# Output of a DFT surrogate for real and hypothetical materials (not first-principles results)

| compound | functional | remark | result |
|---|---|---|---|
| junction between PbTiO3 and AgTaO3 grown on PrScO3(001) | an ML model of a dielectric-dependent hybrid + spin-orbit coupling | this method failed a lab check | conduction band offset Ec(AgTaO3) − Ec(PbTiO3) 0.4 eV |
| Ca0.5Pb0.5HfO3/Ba0.5Sr0.5Zr0.75Hf0.25O3 on SrHfO3(001) | an ML model of a dielectric-dependent hybrid + spin-orbit coupling | this method failed a lab check | conduction band offset Ec(Ba0.5Sr0.5Zr0.75Hf0.25O3) − Ec(Ca0.5Pb0.5HfO3) -0.2 eV |
| junction between LaScO3 and PbTiO3 grown on SrTiO3(001) | an ML model of a dielectric-dependent hybrid + spin-orbit coupling | this method failed a lab check | conduction band offset Ec(PbTiO3) − Ec(LaScO3) -2.8 eV |
| junction between β-Al0.75In0.5Ga0.75O3 and β-(AlxGa1−x)2O3 (x = 0.125) grown on β-Al0.75In0.5Ga0.75O3(−201) | an ML model of a dielectric-dependent hybrid + spin-orbit coupling | this method failed a lab check | conduction band offset Ec(β-Al0.25Ga1.75O3) − Ec(β-Al0.75In0.5Ga0.75O3) -0.2 eV |
| junction between LaxBi1−xInO3 (x = 0.5) and BaxSr1−xHfO3 (x = 0.5) grown on LaInO3(001) | an ML model of a dielectric-dependent hybrid + spin-orbit coupling | this method failed a lab check | conduction band offset Ec(Ba0.5Sr0.5HfO3) − Ec(La0.5Bi0.5InO3) 1.0 eV |
| KNbO3/BaSnO3 on CaZrO3(001) | an ML model of a dielectric-dependent hybrid + spin-orbit coupling | this method failed a lab check | conduction band offset Ec(BaSnO3) − Ec(KNbO3) 0.1 eV |
| junction between SrSnO3 and BiAlO3 grown on BaTiO3(001) | an ML model of a dielectric-dependent hybrid + spin-orbit coupling | this method failed a lab check | conduction band offset Ec(BiAlO3) − Ec(SrSnO3) -0.5 eV |
| BiScO3/BaSnO3 on LaScO3(001) | an ML model of a dielectric-dependent hybrid + spin-orbit coupling | this method failed a lab check | conduction band offset Ec(BaSnO3) − Ec(BiScO3) -1.4 eV |
| junction between β-Al0.75In0.5Ga0.75O3 and β-(InxGa1−x)2O3 (x = 0.125) grown on β-AlGaO3(−201) | an ML model of a dielectric-dependent hybrid + spin-orbit coupling | this method failed a lab check | conduction band offset Ec(β-In0.25Ga1.75O3) − Ec(β-Al0.75In0.5Ga0.75O3) -0.2 eV |
| junction between KTaO3 and BaZrxTi1−xO3 (x = 0.5) grown on LaScO3(001) | an ML model of a dielectric-dependent hybrid + spin-orbit coupling | this method failed a lab check | conduction band offset Ec(BaZr0.5Ti0.5O3) − Ec(KTaO3) 0.4 eV |
| junction between NaxAg1−xNbO3 (x = 0.5) and KTaxNb1−xO3 (x = 0.5) grown on Ca0.5Pb0.5Zr0.75Ti0.25O3(001) | an ML model of a dielectric-dependent hybrid + spin-orbit coupling | this method failed a lab check | conduction band offset Ec(KTa0.5Nb0.5O3) − Ec(Na0.5Ag0.5NbO3) 0.1 eV |
| junction between β-AlGaO3 and β-AlInxGa1−xO3 (x = 0.25) grown on β-Al1.25Ga0.75O3(001) | an ML model of a dielectric-dependent hybrid + spin-orbit coupling | this method failed a lab check | conduction band offset Ec(β-AlIn0.25Ga0.75O3) − Ec(β-AlGaO3) -0.5 eV |